IrCuMg4 in P4/mmm was studied in ML-r²SCAN, where its shear modulus equals 45.0 GPa.